# Values estimated by a neural network for known or invented materials (not calculations)

When amorphous Ge$_{23}$As$_{35}$Te$_{42}$ is calculated with ML-r2SCAN with HSE06's shift (remark: a learned potential made the glass; this method failed a lab check), the estimated Tauc bandgap E$_{g}$ is 0.64 eV.
When amorphous Zr52Ti48 oxide is calculated with ML-r2SCAN with HSE06's shift (remark: a learned potential made the glass; this method failed a lab check), the estimated Tauc bandgap E$_{g}$ is 4.23 eV.
When amorphous Si$_{0.59}$Al$_{0.41}$O$_{1.305}$N$_{0.326}$ is calculated with ML-r2SCAN with HSE06's shift (remark: a learned potential made the glass; this method failed a lab check), the estimated Tauc bandgap E$_{g}$ is 5.74 eV.
We ran ML-r2SCAN with HSE06's shift on amorphous (ZnO)$_{0.632}$(WO$_{3}$)$_{0.232}$(In$_{2}$O$_{3}$)$_{0.053}$(GeO$_{2}$)$_{0.084}$ (remark: a learned potential made the glass; this method failed a lab check) and found that its estimated Tauc bandgap E$_{g}$ is 3.71 eV.
We ran ML-r2SCAN with HSE06's shift on amorphous Ge23In7Te38Se32 (remark: a learned potential made the glass; this method failed a lab check) and found that its estimated Tauc bandgap E$_{g}$ is 0.86 eV.
We ran ML-r2SCAN with HSE06's shift on amorphous Hf$_{0.73}$Al$_{0.27}$O$_{0.913}$N$_{0.635}$ (remark: a learned potential made the glass; this method failed a lab check) and found that its estimated Tauc bandgap E$_{g}$ is 3.58 eV.
We ran ML-r2SCAN with HSE06's shift on amorphous Zr33Al31Si21Hf15 oxide (remark: a learned potential made the glass; this method failed a lab check) and found that its estimated Tauc bandgap E$_{g}$ is 5.50 eV.
We ran ML-r2SCAN with HSE06's shift on amorphous Hf80Zr15Bi5 oxide (remark: a learned potential made the glass; this method failed a lab check) and found that its estimated Tauc bandgap E$_{g}$ is 4.87 eV.